The material of interest, AgO₂ (Pa3̄), has an ML-estimated bulk modulus of 90 GPa.

In Y₆S, ML-estimated modulus of compression is 56 GPa.

The room-temperature ML-estimated bulk modulus of YFe4As12 comes to 132 gigapascals.

Lab notebook, p. 12: ZrScCoRu (P6₃/mmc), ML-estimated bulk modulus K = 133 GPa

The ML-estimated incompressibility of BaHg₂ is close to 31.0 GPa.

We take the ML-estimated bulk modulus K of Y0.3Mn7.7O12 to be 164 GPa.

The ML-estimated volume modulus of Al0.3Ga2.7OsI (room temperature) is 62 GPa.

Typical value at room temperature, ML-estimated bulk modulus of SrTb₂Nd₂ZrSe₉: 62 gigapascals

The ML-estimated bulk modulus K of YSi₀.₀₂B₅.₉₈ takes the value 180 GPa.

Similarly, the ML-estimated compression modulus of Al(CoO)₂ is 182 GPa.

% Ba₀.₄₂Ni₄Sb₁₀.₉₇Sn₁.₀₃: ML-estimated incompressibility = 79 GPa

In the case of MgCo₆As₄ [P6̄m2], the room-temperature ML-estimated bulk modulus B is 140 GPa.